Estimated by a model fitted to DFT

Task: estimate the ML-predicted r2SCAN+rVV10 result for Pm-3m NbIr3(100) on P-3m1 CaCd2P2(10-11) (remark: this method failed a lab check: work of separation).
Answer: work of separation (WoS) 2.81 J/m²

Q: What does ML-predicted r2SCAN+rVV10 give for a film of Ta2C (01-11) on Ni2Si (100)?
A: The work of separation (WoS) is 3.99 J/m².

Q: What does ML-predicted r2SCAN+rVV10 give for a film of tetragonal PbTiO3 (100) on Ag3AsSe3 (11-20)?
A: The work of separation (WoS) is 0.5 J/m².

Q: What does ML-predicted r2SCAN+rVV10 give for a film of Ag (100) on Ba3P4 (110) (remark: this method failed a lab check: work of separation)?
A: The work of separation (WoS) is 0.96 J/m².

Task: estimate the ML-predicted r2SCAN+rVV10 result for a film of monoclinic MoO2 (010) on NiSi2 (110).
Answer: work of separation (WoS) 1.41 J/m²

Task: estimate the ML-predicted r2SCAN+rVV10 result for a film of LuTaO4 (010) on LuNbO4 (010).
Answer: work of separation (WoS) 2.09 J/m²

Q: What does ML-predicted r2SCAN+rVV10 give for P42/mnm NiF2(110) on P63mc CdBr2(0001)?
A: The work of separation (WoS) is 0.21 J/m².

Task: estimate the ML-predicted r2SCAN+rVV10 result for Pm-3m YAg(111) on P63/mmc AuSn(0001).
Answer: work of separation (WoS) 3.33 J/m²

Task: estimate the ML-predicted r2SCAN+rVV10 result for a film of Mg2Sn (111) on ZnF2 (101).
Answer: work of separation (WoS) 0.97 J/m²

Q: What does ML-predicted r2SCAN+rVV10 give for a film of Sc2C (01-11) on LaMg (100)?
A: The work of separation (WoS) is 1.45 J/m².

Q: What does ML-predicted r2SCAN+rVV10 give for a film of FeRh (100) on SiS2 (110) (remark: this method failed a lab check: work of separation)?
A: The work of separation (WoS) is 1.11 J/m².

Q: What does ML-predicted r2SCAN+rVV10 give for a film of LaRh (010) on RuB2 (001)?
A: The work of separation (WoS) is 2.9 J/m².

Task: estimate the ML-predicted r2SCAN+rVV10 result for a film of AuZn (110) on SrTl (100).
Answer: work of separation (WoS) 1.94 J/m²

Q: What does ML-predicted r2SCAN+rVV10 give for Fm-3m Ag(100) on R-3c IrF3(10-14) (remark: this method failed a lab check: work of separation)?
A: The work of separation (WoS) is 2.18 J/m².

Q: What does ML-predicted r2SCAN+rVV10 give for a film of α-W (110) on YbHg (110)?
A: The work of separation (WoS) is 2.95 J/m².

Q: What does ML-predicted r2SCAN+rVV10 give for Pm-3m SrHg(100) on I-42d ZnSnAs2(100) (remark: this method failed a lab check: work of separation)?
A: The work of separation (WoS) is 1.71 J/m².

Task: estimate the ML-predicted r2SCAN+rVV10 result for a film of ScGe2 (021) on PtCoO2 (01-12).
Answer: work of separation (WoS) 2.09 J/m²

Q: What does ML-predicted r2SCAN+rVV10 give for a film of CaTi2O4 (021) on IrO2 (100)?
A: The work of separation (WoS) is 4.71 J/m².

Q: What does ML-predicted r2SCAN+rVV10 give for I4/mcm CoSn2(101) on P6322 Ni3N(10-11)?
A: The work of separation (WoS) is 3.45 J/m².

Task: estimate the ML-predicted r2SCAN+rVV10 result for a film of RbHgF3 (110) on ZrCoBi (110).
Answer: work of separation (WoS) 2.99 J/m²

Q: What does ML-predicted r2SCAN+rVV10 give for Zr (0001)/C-terminated Ti3AlC (111) (antiperovskite type) (remark: this method has passed no lab check, and failed one on pairs that react)?
A: The interfacial cleavage energy is 4.59 J/m².

Task: estimate the ML-predicted r2SCAN+rVV10 result for I4/m Nb5Se4(110) on C2/m Pt3Si(11-1).
Answer: work of separation (WoS) 1.9 J/m²

Task: estimate the ML-predicted r2SCAN+rVV10 result for a film of Pt (110) on Tl2PtCl6 (110) (remark: this method failed a lab check: work of separation).
Answer: work of separation (WoS) 1.05 J/m²

Task: estimate the ML-predicted r2SCAN+rVV10 result for Ca (001)/YVO4 (110) (zircon type) (remark: this method failed a lab check: a work of adhesion's change between two substrates).
Answer: interfacial cleavage energy 1.33 J/m²